Estimates for ideal, clean interfaces

Formula, Theory, Remark, Work of separation [J/m^2]
Pnma HfSi(001) on C2/c GdNbO4(010), ML-predicted r2SCAN+rVV10, this method failed a lab check: work of separation, 1.28
Fm-3m TaN(100) on P63/mmc Na3Sb(0001), ML-predicted r2SCAN+rVV10, this method failed a lab check: work of separation, 0.64
Ag(001) on SrO(110) (rock salt structure), ML-predicted r2SCAN+rVV10, this method failed a lab check: a work of adhesion's change between two substrates, 0.99
lanthanum(111)/lithium chloride (110) stack, ML-predicted r2SCAN+rVV10, this method failed a lab check: a work of adhesion's change between two substrates, 0.63
cubic lithium(110)/tetragonal zirconium dihydride (101) stack, ML-predicted r2SCAN+rVV10, -, 1.42
cubic nickel(111)/hexagonal titanium aluminum carbide 312 (0001) stack, ML-predicted r2SCAN+rVV10, -, 5.32
rhombohedral PtCoO2(11-20)/trigonal silver subfluoride (10-10) stack, ML-predicted r2SCAN+rVV10, -, 1.64
Ccce AuSn4(110) on R-3m NaHoS2(0001), ML-predicted r2SCAN+rVV10, this method failed a lab check: work of separation, 0.63
hexagonal lanthanum(0001)/tetragonal SrGa4(101) stack, ML-predicted r2SCAN+rVV10, -, 2.71
tetragonal bismuth oxybromide (001)/orthorhombic zinc chloride (100) stack, ML-predicted r2SCAN+rVV10, -, 0.24
tetragonal molybdenum dioxide (001)/tetragonal manganese aluminum (001) stack, ML-predicted r2SCAN+rVV10, -, 2.8
rhombohedral SrSn2As2(0001)/hexagonal pentatitanium trisilicide (0001) stack, ML-predicted r2SCAN+rVV10, -, 2.04